# ML estimates for real and hypothetical materials

We ran ML-r2SCAN meta-GGA on Al9Fe2K (No. 191) and found that its shear modulus is 50 GPa.